Estimates, from a fitted model

Columns: ML-estimated band gap [eV]; ML-estimated bulk modulus K [GPa]; ML-estimated thermal conductivity [W/m·K]; ML-estimated Debye temperature [kelvin]
ordered Mg0.5Cd0.5As2Si 1.8 71 4.64 300
Li5AlTe4 2.9 26.8 2.01 210
Al0.3Sn0.7O2 4.2 219 32.3 610
SiBi0.96Yb0.04Te3 0.28 30.8 0.75 160
NaLa0.2Y0.8Se2O6 5.0 43.9 1.56 320
Al(ClO3)3 7.4 22.2 2.78 310
Pb0.7Ca0.3S 1.5 53 1.05 230
Ca3EuNi4O12 0.8 170 4.21 530
Ga(SbS3)3 1.9 23.9 1.30 220
Cs2SeI6 1.3 12.3 0.416 100
MnAsSI3 2.2 14.9 0.76 140
Ba2CoAg2Se1.8Te0.2O2 1.4 60 1.07 200
VGe0.15P0.85S4 1.4 24.9 2.60 260
Cu1.58Ag0.42ZnSnSe4 1.0 58 1.82 230
GdB(NbO4)2 4.5 169 2.92 460
P2_1 KLaSiO4 6.7 78 1.98 420
Tl2Hg3S2.8Se1.2 1.8 27.5 0.333 120
Co0.01Sn0.768Mo0.03Pt0.192O2 2.9 202 13.1 470
CdAg2PAlS6 2.7 44.5 0.58 240
NaGeAsS4 2.5 19.7 1.19 220
CaGeP2 1.8 55 7.3 320
HgNiP2O7 3.6 82 1.96 380
Ba3GaOF7 6.8 62 1.36 290
GaS2TaI4 1.7 15.3 1.13 130